ML-r²SCAN gives In3LaNi (space group I4mm, No. 107) a Drude plasma energy (maximum over directions) of 4.70 eV.

ML-r²SCAN gives Mo2NO2Ti3V3 (space group P21/m, No. 11) an interband contribution to ε2 at 1.25 eV of 36.0.